Predictions of a model fitted to DFT for real and hypothetical materials.

CoCu2Sb6 in P-31m by ML-r²SCAN+rVV10 => heat of formation 0.04 eV/atom
LaGaO3/KTa0.5Nb0.5O3 on La0.5Y0.5ScO3(001) by an ML model of a dielectric-dependent hybrid with spin–orbit coupling (remark: this method failed a lab check) => valence band lineup (LaGaO3 measured from KTa0.5Nb0.5O3) -0.06 eV
Cd3(PO4)2 in P21/c, P migration by the interstitial mechanism, charge: 2, path: the easiest by ML-r²SCAN on a learned potential's paths => migration barrier 1.27 eV
Nd2Rh2Pd4B in P4/mmm, (101) surface by ML-r2SCAN meta-GGA => surface energy 1.73 J/m^2
Cu in Fm-3m, dilute Hf solute by ML-r2SCAN meta-GGA => heat of solution with respect to the pure elemental solute 0.60 eV
In3Bi2As(010) slab in Cmc21, orthorhombic by ML-r2SCAN meta-GGA => electron work function 4.32 eV
ScCu3Al2 in Cmmm by ML-r2SCAN meta-GGA => Drude plasma frequency 5.17 eV
a-Hf16.9Al11.7Ti11.3Sr3.5O15.3N41.4 by ML-r²SCAN with HSE06's shift (remark: a learned potential made the glass; this method failed a lab check) => estimated band gap energy by the Tauc method 3.00 eV